O₁₄S₃Ta₂ (Pna2₁, orthorhombic)
functional: ML-DFT-r2SCAN
m_e*: 5.7 m_e

BiK₂LaO₄ (P2/m, monoclinic)
functional: ML-DFT-r2SCAN
m_e*: 0.60 m_e

CdCs₃I₅ (I4/mcm, tetragonal)
functional: ML-r2SCAN+U+rVV10
m_e*: 0.48 m_e

BaSeSrTe (Pca2₁, orthorhombic)
functional: ML-r2SCAN+rVV10
m_e*: 0.44 m_e

CdMnO₈P₂ (P3̄, trigonal)
functional: ML-r2SCAN+U
m_e*: 13.9 m_e

Ge₄OS₃ (Pmn2₁, orthorhombic)
functional: ML-r2SCAN+rVV10
m_e*: 0.55 m_e

CsF₆Sb (Ia3̄, cubic)
functional: ML-DFT-r2SCAN
m_e*: 0.87 m_e

NiBr₂·3H₂O (P1̄, triclinic)
functional: ML-r2SCAN+rVV10
m_e*: 12.6 m_e

C₆H₉CdI₂N₃S (P1̄, triclinic)
functional: ML-r2SCAN+rVV10
m_e*: 4.3 m_e

HeO₂Si (R3̄c, rhombohedral)
functional: ML-r2SCAN, without spin-orbit coupling, over all directions
m_e*: 0.50 m_e

O₂SrZn (R3̄m, rhombohedral)
functional: ML-DFT-r2SCAN
m_e*: 0.47 m_e

Rb2SnTeS2 (C2/m)
functional: ML-r2SCAN+rVV10
m_e*: 0.61 m_e